Estimated by a model fitted to DFT

hexagonal MoP(10-10)/hexagonal Ti3SiC2(0001) interface by ML-r2SCAN+rVV10 → work of interfacial separation 4.76 J m-2
orthorhombic ScGe2(010)/cubic AlAs(110) interface by ML-r2SCAN+rVV10 (remark: this method failed a lab check: work of separation) → work of interfacial separation 1.5 J m-2
hexagonal Co(0001)/tetragonal TiSb2(110) interface by ML-r2SCAN+rVV10 → work of interfacial separation 2.84 J m-2
orthorhombic Cu3Sn(100)/rhombohedral MoS2(0001) interface by ML-r2SCAN+rVV10 (remark: this method failed a lab check: work of separation) → work of interfacial separation 0.45 J m-2
orthorhombic NiSi(001)/orthorhombic Na2PtO2(011) interface by ML-r2SCAN+rVV10 (remark: this method failed a lab check: work of separation) → work of interfacial separation 0.92 J m-2
tetragonal Hf3Ge2(100)/cubic ZnS(110) interface by ML-r2SCAN+rVV10 (remark: this method failed a lab check: work of separation) → work of interfacial separation 1.93 J m-2
W(100) [Pm-3n]/cubic BaTe(100) interface by ML-r2SCAN+rVV10 (remark: this method failed a lab check: work of separation) → work of interfacial separation 1.67 J m-2
Rh(001) on Zr-ended SrZrO3(010) (orthorhombic perovskite structure) by ML-r2SCAN+rVV10 (remark: this method failed a lab check: a work of adhesion's change between two substrates) → work of separation (WoS) 1.71 J m-2